Machine-learning estimates, not calculations

Im-3m Mo(100) on Pbca HfO2(001) by ML-estimated r2SCAN+rVV10 (remark: this method failed a lab check: work of separation) -> work of separation W_sep 2.2 J/m^2
Pm-3m PrCd(100) deposited on R-3m RbLaSe2(0001) by ML-estimated r2SCAN+rVV10 (remark: this method failed a lab check: work of separation) -> work of separation W_sep 0.4 J/m^2
P21/m TaSe3(001) deposited on Im-3m Nb(110) by ML-estimated r2SCAN+rVV10 -> work of separation W_sep 2.6 J/m^2
P42/mnm SnO2(110) on P4/nmm SrHBr(001) by ML-estimated r2SCAN+rVV10 -> work of separation W_sep 0.6 J/m^2
Pm-3m FeRh(110) deposited on P3121 IrGe4(10-11) by ML-estimated r2SCAN+rVV10 -> work of separation W_sep 2.8 J/m^2
Fm-3m Co2FeAl(111) on F-43m BeTe(110) by ML-estimated r2SCAN+rVV10 (remark: this method failed a lab check: work of separation) -> work of separation W_sep 1.8 J/m^2
Pnma HfSi(210) deposited on Pm-3m TbZn(110) by ML-estimated r2SCAN+rVV10 -> work of separation W_sep 2.4 J/m^2
Zn(0001)/rutile-structured IrO2(110) stack by ML-estimated r2SCAN+rVV10 (remark: this method has passed no lab check, and failed one on pairs that react) -> work of separation W_sep 2.1 J/m^2
P63/mmc Be(0001) on I4/mmm Gd2BiO2(101) by ML-estimated r2SCAN+rVV10 -> work of separation W_sep 1.4 J/m^2
P6/mmm TiB2(10-11) deposited on F-43m InAs(110) by ML-estimated r2SCAN+rVV10 (remark: this method failed a lab check: work of separation) -> work of separation W_sep 1.6 J/m^2
Fm-3m Fe3Al(100) deposited on P6/mmm HfB2(10-11) by ML-estimated r2SCAN+rVV10 -> work of separation W_sep 4.8 J/m^2
P21/c MoO2(10-1) deposited on Pm-3m LuPd(110) by ML-estimated r2SCAN+rVV10 -> work of separation W_sep 2.8 J/m^2
Zr(0001)/scheelite-structured CaWO4(112) stack by ML-estimated r2SCAN+rVV10 (remark: this method failed a lab check: a work of adhesion's change between two substrates) -> work of separation W_sep 2.1 J/m^2
P41212 SiO2(001) on Fm-3m HfO2(110) by ML-estimated r2SCAN+rVV10 -> work of separation W_sep 2.9 J/m^2
Fd-3m YRh2(111) deposited on R-3c Ti2O3(0001) by ML-estimated r2SCAN+rVV10 -> work of separation W_sep 3.3 J/m^2
Pm-3m YbPd(111) on Fm-3m Fe3Al(100) by ML-estimated r2SCAN+rVV10 -> work of separation W_sep 2.9 J/m^2
P63mc MgTe(11-20) deposited on R-3c LaAlO3(11-20) by ML-estimated r2SCAN+rVV10 -> work of separation W_sep 0.9 J/m^2
Fd-3m LaRh2(111) deposited on Pm-3m HoTl(111) by ML-estimated r2SCAN+rVV10 -> work of separation W_sep 3.1 J/m^2
Pm-3n Nb3Au(100) on I-42m Ag2ZnSnS4(001) by ML-estimated r2SCAN+rVV10 (remark: this method failed a lab check: work of separation) -> work of separation W_sep 3.1 J/m^2
P-6m2 MoP(0001) deposited on R-3c InF3(01-12) by ML-estimated r2SCAN+rVV10 (remark: this method failed a lab check: work of separation) -> work of separation W_sep 2.2 J/m^2